Surrogate-model predictions

The Ag<sub>Ge</sub>–Lu<sub>Ge</sub> complex in rutile germania (No. 136) was studied in estimated DFT-HSE06, where its pairing energy (Fermi energy at the conduction band edge, isolated defects minus complex) equals -0.95 eV.

Within ML-DFT-HSE06, the Al<sub>Zn</sub>–S<sub>O</sub> complex in InGaZnO<sub>4</sub> (IGZO) (No. 10) (ordered alloy) (remark: shallow levels aren't counted) is found to have a (3+/+) defect level above the top of the valence band of 0.67 eV.

The Na<sub>Ga</sub>–Cr<sub>i</sub> complex in wurtzite gallium(III) nitride (No. 186) was studied in ML-estimated DFT-HSE06 (remark: shallow levels aren't counted), where its (+/0) defect level above the top of the valence band equals 1.34 eV.

Sc on Ga's site next to interstitial P in zinc-blende GaP (F-43m) was studied in estimated DFT-HSE06, where its pairing energy (neutral defects, isolated defects minus complex) equals 0.41 eV.

Within surrogate DFT-HSE06, Ag on Si's site next to Sn on Si's site in HfSiO4 (I41/amd) is found to have a pairing energy (neutral defects, isolated defects minus complex) of 0.13 eV.

Within surrogate DFT-HSE06, the V<sub>Hf</sub>–V<sub>Hf</sub> complex in m-hafnia is found to have a pairing energy (Fermi energy at mid-gap, isolated defects minus complex) of -1.72 eV.

Within estimated DFT-HSE06, the Mg<sub>Ga</sub>–Sr<sub>Ga</sub> complex in zinc-blende gallium(III) arsenide is found to have a pairing energy (neutral defects, isolated defects minus complex) of 0.41 eV.

Within estimated DFT-r2SCAN, Sn<sub>i</sub> diffusion in 4H-silicon carbide (net charge +4) is found to have a migration barrier of 3.62 eV.